Machine-learning estimates, not calculations

crystal  functional  remark  W$_{sep}$ [J/m^2]
β-MoTe$_{2}$(001) covered by Ni$_{3}$Sn$_{4}$(100)  ML-r2SCAN+rVV10  -  1
P-3m1 Co2AlSi2(0001) on I41md TaAs(103)  ML-r2SCAN+rVV10  -  1.9
CaZrO$_{3}$(001) covered by Nb$_{4}$O$_{5}$(100)  ML-r2SCAN+rVV10  this method failed a lab check: work of separation  2.5
Cr$_{3}$C(010) covered by YbSi$_{2}$(11-21)  ML-r2SCAN+rVV10  -  4.8
Fm-3m Cu(110) on C2/c ZnSiO3(100)  ML-r2SCAN+rVV10  this method failed a lab check: work of separation  1.6
Rb$_{2}$S(110) covered by cubic BN(110)  ML-r2SCAN+rVV10  -  0.4
Pb(111) on Nb-ended Nb2AlC(0001) (211 MAX structure)  ML-r2SCAN+rVV10  this method has passed no lab check, and failed one on pairs that react  2.7
SmSI(0001) covered by Po(100)  ML-r2SCAN+rVV10  this method failed a lab check: work of separation  0.2
P-4m2 InGaP2(100) [zincblende (110)] on P4/nmm ThOTe(001)  ML-r2SCAN+rVV10  -  0.3
Ni$_{3}$Sn$_{4}$(20-1) covered by NbSb$_{2}$(10-1)  ML-r2SCAN+rVV10  -  1.4
CuScO$_{2}$(10-10) covered by Pd$_{2}$Si(0001)  ML-r2SCAN+rVV10  this method failed a lab check: work of separation  1.2
Fm-3m TaN(100) on Ccce AuSn4(110)  ML-r2SCAN+rVV10  -  1.1